Estimates from a network trained on simulations for known or invented materials (not calculations)

I2S2V (No. 2), temperature: 300 / ML-r2SCAN+rVV10 / directionally averaged lattice thermal conductivity κl at 300 K for a monoisotopic composition (Peierls–Boltzmann equation, r2SCAN): 2.8 W/(m·K)
BiN2 (Pna21), at 300 K / ML-DFT-r2SCAN / lattice thermal conductivity κ_pure of isotopically pure material: 2.5 W/(m·K)
BaO8P2Pt (No. 147), 300 K / ML-DFT-r2SCAN / lattice thermal conductivity κ_pure of isotopically pure material: 3 W/(m·K)
Bi4MgTe7 (P-3m1), at 300 K / ML-r2SCAN+rVV10 / lattice thermal conductivity κ_pure of isotopically pure material: 1.3 W/(m·K)